Estimates, from a fitted model

# ML-estimated rigidity modulus [GPa]; ML-estimated bulk modulus K [GPa]; ML-estimated atomic volume [Å³]; ML-estimated Debye temperature θ_D [K]; ML-estimated tensile modulus [GPa]
La2TaNbO8, 59, 129, 13.73, 392, 150
Fe2Pt, 62, 165, 13.63, 290, 160
Dy2CrBr3Cl6, 10, 20.4, 27.9, 170, 26
Na27Ce3Fe2Sn12, 12, 26.1, 29.2, 212, 30
Cu2Ga0.2Ge0.8Se3, 23, 53, 21.7, 246, 59
K0.03Rb0.97, 0.77, 2.51, 89.5, 57.3, 2.0
NbInV, 73, 140, 17.57, 331, 190
Ce7Si2S16, 31, 65, 23.3, 291, 80
Li4W0.53Te0.47O5, 54, 88, 9.16, 510, 130
Ti2AlC0.54N0.46, 120, 154, 13.42, 733, 290
BaPdF6, 21, 46.2, 14.28, 261, 55
NdNi4B0.97Al0.03, 68, 158, 12.92, 400, 180
Ni4Au3, 50, 175, 13.51, 259, 140
Ho1.2Gd0.8SrAl2O7, 110, 176, 11.32, 561, 260
BaNd2Dy2O7, 66, 130, 15.59, 387, 160
SbGdO4 (#136), 66, 153, 13.21, 422, 170